Approximate values from a learned model:

Crystal, Method, Density ρ [g/cc]
"non-crystalline Si-Sc-Ta-O-N (cation ratio Si:Sc:Ta = 66:21:13, N/(N+O) = 0.09)", an ML model of a learned potential, 3.29
a-Al₂O₃-Y₂O₃-SiO₂-Sc₂O₃ (molar ratio 70.4:12:14.8:2.8), an ML model of a learned potential, 3.26
amorphous La69Si25Mg6 oxide, an ML model of a learned potential, 5.35
a-Y₂O₃-SiO₂-Sc₂O₃ (molar ratio 58.5:37.4:4.1), an ML model of a learned potential, 4.56
a-Te₃₂Se₃₀As₁₆Ga₁₁Ge₁₁, an ML model of a learned potential, 4.86
amorphous Ge18Si31Te35Se16, an ML model of a learned potential, 4.21
a-Si₀.₇₄Ti₀.₂₆O₁.₁₁N₀.₆, an ML model of a learned potential, 2.91
amorphous Si73Sc18Y9 oxide, an ML model of a learned potential, 2.67